All results below come from a machine-learned surrogate that estimates what the named method would give; none is a calculation or measurement. Some random noise has been added.

With exchange and correlation described by ML-r2SCAN, the relaxed adhesion energy (work per area to split the interface, minimized over which surface keeps the impurity) for the Cu3Au(111)/fluorite-type CaF2(111) interface with Cl at a dose of 6.7e14 cm^-2 (remark: not checked against measurements) is 0.0 J/m2.
For a system consisting of the Pb(001)-on-TiO2-ended SrTiO3(001) (cubic perovskite structure) interface carrying Si at a coverage of 3/4 ML (remark: this method failed a lab check: a work of adhesion's change between two substrates), the ML-r2SCAN+rVV10 relaxed film-substrate work of separation is about 0.81 J/m2.
The ML-r2SCAN+rVV10 functional places the relaxed separation work (lower of the values for leaving the impurity on the film or on the substrate) for the Sn(100)/Li3PO4(110) (lithiophosphate structure) stack with Cl at an areal density of 12.2 nm^-2 between the layers (remark: this method failed a lab check: a work of adhesion's change between two substrates) at 0.37 J/m².
ML-r2SCAN | the interface between Sn(100) and Li3PO4(110) (lithiophosphate structure) containing 1.25 ML of Mn (remark: not checked against measurements) | relaxed adhesion energy (work per area to split the interface, minimized over which surface keeps the impurity) | 0.1 J/m²
According to ML-r2SCAN+rVV10, the relaxed film-substrate work of separation for ZrO2(101) (tetragonal zirconia structure) coated with Ni(001), with 1/2 ML of Cl at the boundary (remark: this method failed a lab check: a work of adhesion's change between two substrates) equals about 0.3 J/m².
According to ML-r2SCAN+rVV10, the work of separation for Cd(0001) bonded to B-ended ScB2(11-21) (aluminium diboride structure) with an amount of S equivalent to 0.45 ML in between (remark: this method has passed no lab check, and failed one on pairs that react) equals 0.7 J/m².
For Co(0001)/CeO2(111) (fluorite structure) with O at a coverage of 1/4 ML between film and substrate (remark: not checked against measurements), ML-r2SCAN gives the relaxed separation energy per unit area as 1.5 J/m2.
Our ML-r2SCAN+rVV10 estimate of the work of separation (relaxed, with the impurity staying on whichever surface gives the lower energy) for the Sb(0001)/TiSi(210) (FeB structure) junction incorporating 1.1e15 H atoms per square centimetre (remark: this method has passed no lab check, and failed one on pairs that react) is 0.5 J/m2.
The ML-r2SCAN impurity-modified work of separation for an overlayer of Cu(111) on YB6(111) (calcium hexaboride structure) with 1.0e15 N atoms per square centimetre at the buried interface (remark: not checked against measurements) is 1.1 J/m².
